Learned estimates of DFT results for possibly hypothetical materials (not first-principles results).

According to ML-r2SCAN+rVV10 with HSE06 band edges, Pt(001) on Si2N2O(010) (sinoite structure) has an n-type Schottky barrier height of 4.6 eV.